Output of a DFT surrogate for known or invented materials (not first-principles results).

At the ML-r2SCAN level, intermetallic SrAu₈Co₄ in I4/m, no. 87 shows a bulk modulus of 121 GPa.
According to ML-r2SCAN+U, Mn₂SiO₄ in Fddd, no. 70 has a bulk modulus of 129 GPa.